Machine-learning estimates for real and hypothetical materials (not simulated directly).

Calculations on Ba2InGaFe2O8 (space group Cmc2_1, no. 36) with ML-r2SCAN meta-GGA yield a m_e* of 4 m_0.